Predictions of a model fitted to DFT for possibly hypothetical materials

crystal; space group; case; method; result
Li₂WSiN₄; I4̄2m; -; ML-r²SCAN+rVV10; hole mass 1.29 m₀
CsTlSn₆Te₃Se₈; Cm; -; ML-r²SCAN+rVV10; hole mass 1.31 m₀
thallium silver sulfide TlAg₄₇S₂₄; P2/m; carriers: both; ML-HSE06 with spin-orbit coupling where it matters, averaged at 300 K, over all directions; average effective mass of holes with the HSE06 hybrid functional 0.99 m₀
Pt₂Al₁₄Ga₃O₈F₁₅; R3̄; -; ML-r²SCAN; hole mass 4.1 m₀
Ca₃Ce₂P₆N₁₄; C2/c; -; ML-r²SCAN; hole mass 27.1 m₀
C₁₂N₂F₁₀; C2/c; -; ML-r²SCAN+rVV10; hole mass 5.1 m₀
tungsten fluoride WF₅; C2/c; -; ML-r²SCAN+U+rVV10; hole mass 14.0 m₀
C₈H₁₀As₄Se₂; C2/c; -; ML-r²SCAN+rVV10; hole mass 2.25 m₀
KCo(SeO₄)₂; P1̄; -; ML-r²SCAN+U; hole mass 6.1 m₀
barium copper cadmium antimonide Ba₃Cu₂Cd₂Sb₄; P3̄m1; -; ML-r²SCAN+rVV10; hole mass 0.258 m₀
CaCu(CO₃)₂; P1̄; -; ML-r²SCAN; hole mass 5.4 m₀
lead fluoride PbF₄; P1̄; -; ML-r²SCAN; hole mass 8.7 m₀